Estimated by a model fitted to DFT

| Formula | Space group | Case | Theory | Migration barrier [eV] |
|---|---|---|---|---|
| SiC | F-43m | Mg in interstitial configuration [+2], 3C | surrogate r2SCAN | 2.54 |